Provenance: each value below was estimated by a machine-learned model emulating the named method, and none was calculated or measured. Some random noise has been added.

We consider the S_i defect at the junction of HfH2 and Si(111) (remark: an idealized interface), for which the ML-predicted r2SCAN dopant segregation energy is -3.4 eV.
The dopant segregation energy (best interface site relative to the semiconductor interior, negative if the interface is preferred) obtained with ML-predicted r2SCAN for interstitial Cl at the interface between Ti2Pd and SiGe(001) (remark: an idealized interface) is -2.8 eV.
Question: For a single N atom replacing Ge at the buried interface of Ta2C-covered Ge(111) (remark: an idealized interface), what is the segregation energy (best interface site versus semiconductor bulk, negative values favour pile-up) in ML-predicted r2SCAN? Answer: about -3.1 eV.
For a system consisting of the N-on-Si substitution at the interface between Ca and Si(001) (remark: an idealized interface), the ML-predicted r2SCAN segregation energy (final minus initial energy as the dopant leaves the semiconductor interior for the best interface site) is -3.0 eV.
Method: ML-predicted r2SCAN; property: best-site segregation energy; structure: a single H interstitial placed at the CoSi2-on-Ge(111) interface (remark: an idealized interface); value: -1.4 eV.
Note on Sb on the Si sublattice located at the Si(001)/K (bcc) boundary (remark: an idealized interface): bulk-to-interface transfer energy (dopant energy at the best interface site minus that in the semiconductor) with ML-predicted r2SCAN is about -1.6 eV.
What does ML-predicted r2SCAN give for the solute segregation energy (energy with the dopant at its preferred interface site less that with it in the semiconductor) of a substitutional Si atom at the interface of Ge(110) with an overlayer of C49-TiSi2 (C49) (remark: an idealized interface)? -0.3 eV.
If ML-predicted r2SCAN is used for substitutional Bi sitting between the Na film and the SiGe(001) surface (remark: an idealized interface), the resulting minimum segregation energy (interface minus semiconductor interior, at the most favourable site) is -1.3 eV.
